Rough figures, taken from calculations and perturbed at random

- wurtzite AlN (P63mc), C on N's site next to Si on Al's site: approximate HSE06 defect-pair binding energy for C_N(-1) + Si_Al(+1) → C_N–Si_Al(0) 0.94 eV
- 4H-SiC, substitutional N on the C site paired with the As-on-Si substitution at nearest-neighbour distance: approximate HSE06 complex binding energy, As_Si(+1) + N_C(+1) → As_Si–N_C(+2) -1.13 eV
- m-HfO2, complex of an In atom occupying a Hf site and Nb substituting for Hf: approximate HSE06 energy released by the reaction In_Hf(-1) + Nb_Hf(+1) → In_Hf–Nb_Hf(0) 0.31 eV
- monoclinic ZrO2, La_Zr substitutional defect as a nearest neighbour of Ti substituting for Zr: approximate HSE06 neutral binding energy 0.3 eV